Estimates for ideal, clean interfaces

At the ML-r2SCAN+rVV10 level, 1T'-MoTe<sub>2</sub> (001) on tetragonal YB<sub>4</sub> (100) shows a work of separation of 0.87 J/m².

At the ML-r2SCAN+rVV10 level, monoclinic ZnV<sub>2</sub>O<sub>6</sub> (001) on cubic BAs (110) shows a work of separation of 1.48 J/m².